Surrogate-model predictions for known or invented materials.

When yellow TlI(001) deposited on tetragonal SnO2(110) is calculated with ML-r2SCAN+rVV10 (remark: this method failed a lab check), the work of interfacial separation is 0.8 J/m2.

We ran ML-r2SCAN+rVV10 on the Ru(10-10)/monolayer WSi2N4 junction and found that its energy per unit area to separate the interface into unrelaxed slabs is 0.6 J/m2.

When N5NbNiTi2 [R3m, No. 160] is calculated with ML-r2SCAN, quasi-harmonic to first order, the r2SCAN-calculated average linear thermal expansivity at room temperature is 9 ppm/°C.

We ran ML-r2SCAN with HSE06 band edges on a magnesium dopant on a calcium site in CaO3Si [P2_1/c, No. 14] (in the growth that favours it most) (remark: further charges may be stable) and found that its defect formation energy at mid-gap is 0.6 eV.

When a-SiO2 with an Ir3Ni overlayer is calculated with ML-r2SCAN meta-GGA (remark: a learned potential made the glass; this method failed a lab check), the effective metal work function is 4.8 eV.

We ran ML-r2SCAN meta-GGA on BeLi6O4 [P4_2/nmc, No. 137] and found that its shear modulus G is 76 GPa.

When scheelite-type AsGdO4 is calculated with ML-r2SCAN meta-GGA, the r2SCAN electronic dielectric constant is 3.8.

When the (001) surface of In3S2Se2 [C2/m] is calculated with ML-r2SCAN+rVV10, the WF is 4.6 eV.